Rough figures, taken from calculations and perturbed at random.

We report the approximate r2SCAN upper limit of the migration energy for three-dimensional diffusion for Ti-vacancy-assisted migration of Ti-site Au in C54 TiSi2 (Fddd, #70) as about 4.5 eV.
With the approximate r2SCAN (VASP, cutoff ev: 450, mesh ang: 32) functional, the segregation energy per defect for a Σ27(115) cobalt grain boundary with oxygen occupying interstice 1 works out to about -1.39 eV.
The predicted three-dimensional migration energy for interstitial S diffusion in rock-salt MgO (Fm-3m, #225, charge state 0), using approximate HSE06, is about 1.2 eV.
[approximate r2SCAN] The highest transition state energy for dopant hopping for Ga-vacancy-assisted migration of Ga-site Sc in wurtzite GaN (P6_3mc, #186, charge state -3) is 1.50 eV.
If approximate HSE06 is used for the (Al_Zr + Ge_Zr) complex in m-ZrO2 (remark: the host may rearrange around Al_Zr–Ge_Zr(+1)), the resulting (0/1+) defect level above the top of the valence band is about 0.79 eV.
Result for vanadium-doped W at 850 K, approximate r2SCAN level, E_seg,min: 0.0 eV.
Going by approximate HSE06, the metastable (1+/2+) defect level above the top of the valence band for the (N_O + V_O) complex in ordered Hf0.5Zr0.5O2 (Pc, #7, an ordered alloy) (remark: a level of N_O–v_O may be missing) should be about 0.60 eV.
Going by approximate HSE06, the partition energy in Si0.5Ge0.5 relative to Ge for Sn_Ge or Sn_Si at the Si0.5Ge0.5/Ge(001) heterointerface (1.55×10¹⁴ per cm²) (remark: the alloy is an ordered stand-in) should be about 0.01 eV.
The predicted conduction band lineup (GaSb measured from In0.0625Al0.3125Ga0.625Sb) for the In0.0625Al0.3125Ga0.625Sb/GaSb heterojunction, pseudomorphic on InAs(001), using approximate HSE06 with spin–orbit coupling, is about -0.23 eV.
Within approximate r2SCAN, the E_a for diffusion for Nb-vacancy-assisted migration of Nb-site Al in bcc Nb (Im-3m, #229) comes to 3.28 eV.
The short answer is that the approximate HSE06 E_b (> 0 is attractive) for neutral defects for S on As's site next to a vacancy of Ga in zinc-blende GaAs (F-43m) (remark: v_Ga can rearrange into a lower defect) is about 2.70 eV.
In this work, the E_b (> 0 is attractive) for Mo_In^2+ + N_O^0 → (Mo_In–N_O)^2+ for the (Mo_In + N_O) complex in bixbyite In2O3 (Ia-3, #206) at the approximate HSE06 level is about 2.02 eV.
Approximate HSE06 | the (F_O + Hf_Ge) complex in α-quartz GeO2 (remark: F_O–Hf_Ge(-1) has rearranged away from the named sites) | (1−/1+) defect level above the top of the valence band | 4.24 eV
Applied to a Zn/ZnSe (110) Schottky contact (remark: this method failed a lab check: a barrier's change between two contacts on one III–V crystal; this method failed a lab check: a barrier's change between two nitrides or other such compounds on Si or Ge), approximate r2SCAN with HSE06 band edges gives the p-type Schottky barrier height as about 1.88 eV.
Next is the Sc-on-Ga or Sc-on-In substitutional defect at the interface of In0.5Ga0.5P on (001) GaAs (1.56×10¹⁴ per cm²), where approximate r2SCAN puts the shift of the VBO and CBO (In0.5Ga0.5P − GaAs) at 0.02 eV.
At the approximate dielectric-dependent hybrid with spin–orbit coupling level, the conduction band lineup (LaAl0.75Lu0.25O3 measured from La0.5Bi0.5AlO3) for the La0.5Bi0.5AlO3/LaAl0.75Lu0.25O3 heterojunction, pseudomorphic on LaAl0.75Lu0.25O3(001) (remark: this method failed a lab check: barrier for electrons) is 1.3 eV.
The approximate r2SCAN data give the E_mig within the (0 0 1) plane for Ti-vacancy-assisted migration of Ti-site Ni in hcp Ti (P6_3/mmc, #194) as 0.7 eV.
This section concerns the AgNbO3/Ba0.5Ca0.5SnO3 heterojunction, pseudomorphic on Ba0.5Ca0.5SnO3(001) (remark: this method failed a lab check: barrier for electrons), whose conduction band lineup (Ba0.5Ca0.5SnO3 measured from AgNbO3) in approximate dielectric-dependent hybrid with spin–orbit coupling is about 0.39 eV.
